Compound & Space group & System & Functional & Remark & Result \\
\hline
tetragonal Sr$_{2}$TiO$_{4}$ (distrontium titanate) & I4/mmm, no. 139 & (001) surface, from the bulk band edges & ML-hybrid DFT (HSE06) & - & ionization potential 4.72 eV \\
cubic Ga$_{3}$Li$_{4}$Si$_{3}$O$_{12}$Br & P-43n, no. 218 & - & ML-hybrid DFT (HSE06) & - & predicted bandgap 5.86 eV \\
tetragonal SnSr$_{3}$O$_{5}$ & P4/ncc, no. 130 & tin vacancy & ML-r²SCAN with HSE06 band edges & further charges may be stable & transition level ε(0/-1) measured from the VBM 1.52 eV \\
monoclinic TlBiO$_{3}$ & P2$_{1}$/m, no. 11 & (Bi_Tl + Tl_Bi) defect complex, charge: 0 & ML-r²SCAN+U & - & formation energy of a close antisite pair 0.49 eV \\
copper containing dissolved antimony at 700 kelvin & - & - & ML-DFT (r2SCAN) & - & segregation free energy at grain boundaries (ΔF$_{seg}$) -0.72 eV \\
orthorhombic Nb$_{2}$Ag$_{2}$BaO$_{7}$ & Imm2, no. 44 & barium vacancy, in the growth that favours it most & ML-r²SCAN with HSE06 band edges & further charges may be stable & E$_{form}$ (E$_{F}$ at midgap) 1.07 eV \\
hexagonal MoS$_{2}$(0001)/CaMg$_{2}$N$_{2}$(0001) interface & - & - & ML-r²SCAN+rVV10 & this method failed a lab check & work of separation 0.60 J/m² \\
ZnBi$_{2}$Se$_{4}$ in bilayer form & - & - & ML-r²SCAN+rVV10 & this method failed a lab check & work of separation 0.315 J/m² \\
rhombohedral ZnPtO$_{3}$ & R3c, no. 161 & - & ML-r²SCAN, quasi-harmonic to first order & - & r2SCAN-calculated average linear thermal expansivity at room temperature 6.2 ppm/K \\
monoclinic CeSrTl$_{2}$S$_{4}$ & P2/m, no. 10 & - & ML-r²SCAN+rVV10 & - & m$_{h}$* 0.66 m_e \\
trigonal AgCu$_{6}$CrBa$_{4}$ & P-3m1, no. 164 & - & ML-DFT (r2SCAN) & - & ω$_{p}$ 2.42 eV \\
amorphous Si$_{x}$Ti$_{1-x}$O$_{2}$ (x = 0.7)/GaSb insulator-semiconductor interface & - & - & ML-r²SCAN with hybrid band edges & a learned potential made the glass; this method failed a lab check & conduction band discontinuity (barrier for electrons) 2.08 eV \\